Estimates for ideal, clean interfaces

According to surrogate r2SCAN+rVV10, tetragonal GeO2 (100) grown on CdGeAs2 (110) has a work of separation of 0.52 J/m2.